Machine-learning estimates for materials that may not exist (not calculations)

formula  method  remark  work of separation [J/m²]
P6222 NbSi2(10-10) on P4/mmm K2PtCl4(111)  ML-r2SCAN+rVV10  this method failed a lab check  1.4
Ta₅N₆(0001) (P6₃/mcm) on InOF(100) (Fddd)  ML-r2SCAN+rVV10  this method failed a lab check  2.9
NbN(100) (Fm3̄m) on Ca₂ZnN₂(001) (I4/mmm)  ML-r2SCAN+rVV10  this method failed a lab check  1.1
Al(110) (Fm3̄m) on LaCuO₃(011̄2) (R3̄c)  ML-r2SCAN+rVV10  this method failed a lab check  6.0
SrRuO₃(010) (Pnma) on MoP(101̄0) (P6̄m2)  ML-r2SCAN+rVV10  this method failed a lab check  2.2
Li₂PdO₂(001) (Immm) on ZnGeN₂(010) (Pna2₁)  ML-r2SCAN+rVV10  this method failed a lab check  1.6
Fm-3m Au(111) on Pn-3m SiC2N4(100)  ML-r2SCAN+rVV10  this method failed a lab check  0.9
TaSi₂(101̄0) (P6₄22) on WSe₂(0001) (P6₃/mmc)  ML-r2SCAN+rVV10  this method failed a lab check  0.9
P42/nmc HfO2(100) on I4/mmm Ca2ZnN2(001)  ML-r2SCAN+rVV10  this method failed a lab check  1.8
PbF₂(111) (Fm3̄m) on Sb₂Te₃(0001) (R3̄m)  ML-r2SCAN+rVV10  this method failed a lab check  0.3
V₂B₃(010) (Cmcm) on Ag(111) (Fm3̄m)  ML-r2SCAN+rVV10  this method failed a lab check  2.7
P-31m Ta2N(0001) on P63/mmc Ti3AlC2(0001), fit 2  ML-r2SCAN+rVV10  this method failed a lab check  5.3